The ML-estimated elastic constant C11 of WB3.4Si0.8 has a value of 562 GPa.

# ML-estimated bandgap of PSbS (No. 129): 1.3 electron volts

The room-temperature ML-estimated lattice thermal conductivity for Ca0.7Yb0.3Mg2Bi2 is approximately 1.4 W/(m K).

yeah B4CBr6O has an ML-estimated C13 of 1.30 GPa

yeah ordered Ba0.5Ca1.5Ge has an ML-estimated bulk modulus of 36.1 GPa

The ML-estimated band gap associated with Ca1.24Eu0.76CoO4 is 0.67 eV.

Similarly, the ML-estimated lattice constant c of Ca13Hf10H12O34F10 [No. 148] is 12.51 Å.

Subject: Fe0.9Co0.1TlS2 ML-estimated band gap
Hi, the value is 0.95 electron volts.

Short answer: ML-estimated workfunction of BiHTe is 4.33 electronvolts.

What's the ML-estimated ΔH_f of Nd4Ga2O9? It's -3.30 eV per atom.

Thanks — so BaCu3Ti4O12 has an ML-estimated bulk modulus of 181 GPa, right?

Parameter used for MnPbBr2O8 (No. 96) — ML-estimated characteristic Debye temperature: 236 K